Predictions of a model fitted to DFT for known or invented materials (not first-principles results)

ML-r2SCAN+U run on CuPt3O6 (Cmmm) finished: elastic constant C44 = 27 GPa
ML-r2SCAN run on ordered Ca0.5Sr0.5SO4 (#7) finished: elastic constant C44 = 30 GPa
ML-r2SCAN run on KTh2Sn4Te10S4 (#87) finished: elastic constant C44 = 11 GPa
ML-r2SCAN+U and HSE06 run on ordered Ba0.25Sr0.75SnO3 (#187) finished: elastic constant C44 = 75 GPa
ML-r2SCAN run on Zr3CuAl3Ge2 (#189) finished: elastic constant C44 = 99 GPa
ML-r2SCAN run on SZn4As3 (#123) finished: elastic constant C44 = 23 GPa
ML-r2SCAN run on Au2MnCr3Se8 (#166) finished: elastic constant C44 = 19 GPa
ML-r2SCAN run on Sc5Ni4 (#12) finished: elastic constant C44 = 33 GPa
ML-r2SCAN+U run on TlMnMo2O8 (Pnma) finished: elastic constant C44 = 17 GPa
ML-r2SCAN run on SrZr2Al20 (Fd-3m) finished: elastic constant C44 = 59 GPa
ML-r2SCAN run on Al12Ga4CoPt (#7) finished: elastic constant C44 = 48 GPa
ML-r2SCAN run on SbInP3 (Pnma) finished: elastic constant C44 = 31 GPa
ML-r2SCAN run on Ba2AsHfO6 (#87) finished: elastic constant C44 = 89 GPa
ML-r2SCAN run on LaRe2 (P63/mmc) finished: elastic constant C44 = 11 GPa
ML-r2SCAN run on ordered TaTe0.25SeS0.75 (#160) finished: elastic constant C44 = 9 GPa
ML-r2SCAN run on Sc4MgIr2Ga (#166) finished: elastic constant C44 = 43 GPa
ML-r2SCAN run on Zn3Al2Ge3 (#2) finished: elastic constant C44 = 30 GPa
ML-r2SCAN+rVV10 run on LaSb3 (Pm-3m) finished: elastic constant C44 = 19 GPa
ML-r2SCAN run on BaLaNS (#160) finished: elastic constant C44 = 36 GPa
ML-r2SCAN run on Ca2Ni3AgAs4 (P-4m2) finished: elastic constant C44 = 40 GPa
ML-r2SCAN run on La4Ag3Zn (Pmm2) finished: elastic constant C44 = 15 GPa
ML-r2SCAN+rVV10 run on C4H8BF4LiO (#14) finished: elastic constant C44 = 4 GPa
ML-r2SCAN run on Ca2InSn2 (#12) finished: elastic constant C44 = 19 GPa
ML-r2SCAN run on Lu2Ru2Si (#15) finished: elastic constant C44 = 40 GPa